Values estimated by a neural network for possibly hypothetical materials (not first-principles results).

ML-r2SCAN+rVV10 run on TaC (100)/ML PbI2 contact finished: unrelaxed separation energy per unit area = 0.36 J m⁻²